Machine-learning estimates, not calculations

Formula & Symmetry & Case & Method & Result \\
\hline
zinc-blende GaAs & - & S_As substitutional defect directly beside the P-on-Ga substitution & surrogate HSE06 & binding energy (positive if they attract) (P_Ga(0) + S_As(+1) → P_Ga–S_As(+1)) 0.84 eV \\
zircon-type HfSiO4 & - & complex of Sc occupying one Si site and Ga at a site normally held by Hf at nearest-neighbour separation & ML-estimated HSE06 & reaction energy gain for Ga_Hf(-1) + Sc_Si(0) → Ga_Hf–Sc_Si(-1) 0.87 eV \\
diamond-cubic Ge & - & Se on Ge's site next to Ti on Ge's site & ML-estimated HSE06 & Fermi-level-dependent binding energy at the valence band's top 0.39 eV \\
Hf0.5Zr0.5O2 in hafnia's polar orthorhombic form, with Hf and Zr in alternate (001) planes & - & Al_Zr-Mn_Zr complex & ML-estimated HSE06 & binding energy associated with Al_Zr(-1) + Mn_Zr(-2) → Al_Zr–Mn_Zr(-3) -0.1 eV \\
Si2N2O & Cmc21 & Ni on Si's site next to interstitial vanadium (V, which isn't a vacancy) & surrogate DFT-HSE06 & binding energy of the complex for (Ni_Si–vanadium_i)′ formed from Ni_Si′′ + vanadium_i• (positive means attraction) 2.96 eV \\
silicon & - & single Sb atom replacing Si in the first coordination shell of Cu at an interstitial site & surrogate HSE06 & pair binding energy for a Fermi level at the conduction band's bottom 0.25 eV \\
monoclinic ZrO2 & - & C on O's site next to interstitial O & ML-HSE06 & stabilization energy of the pair in C_O(+4) + O_i(-2) → C_O–O_i(+2) 4.17 eV \\
bixbyite In2O3 & Ia-3 & complex of a single C interstitial and a single S atom replacing O at nearest-neighbour separation & ML-estimated HSE06 & energy lowering upon pairing, S_O(0) + C_i(+2) → S_O–C_i(+2) 0.19 eV \\
m-HfO2 & - & O atom at an interstitial site beside I at an O site & ML-predicted HSE06 & energy lowering upon pairing, I_O(+5) + O_i(+2) → I_O–O_i(+7) 0.55 eV \\
zinc-blende GaP & - & empty P lattice site directly beside Y on the Ga sublattice & ML-HSE06 & binding energy (positive if they attract) (Fermi level at the conduction band's bottom) 1.06 eV \\
θ-Al2O3 & - & extra C atom between lattice sites next to a single Mg atom replacing Al & ML-predicted HSE06 & fixed-charge binding energy (q = -1) 0.31 eV \\
β-Ga2O3 & - & nearest-neighbor pair of an extra, interstitial O atom and As on the Ga site & ML-estimated HSE06 & binding energy (positive if they attract) (As_Ga(+2) + O_i(0) → As_Ga–O_i(+2)) 0.08 eV \\
bulk 2H-MoS2 & - & complex of substitutional phosphorus on the sulfur sublattice and substitutional silicon on the sulfur sublattice & ML-estimated HSE06 & association energy for P_S(-1) + Si_S(0) → P_S–Si_S(-1) 0.51 eV \\
zinc-blende GaSb & - & empty Sb lattice site adjacent to I occupying one Sb site & estimated HSE06 & stabilization energy of the pair in I_Sb(+2) + v_Sb(-1) → I_Sb–v_Sb(+1) 0.89 eV \\
periclase (MgO) & - & B on Mg's site next to Fe on Mg's site & ML-predicted HSE06 & binding energy associated with B_Mg(-1) + Fe_Mg(-1) → B_Mg–Fe_Mg(-2) 1.22 eV \\
beta-Si3N4 & P63/m & vacancy on the silicon site beside a Ta_Si substitution & surrogate HSE06 & charge-neutral pair binding energy 4.58 eV \\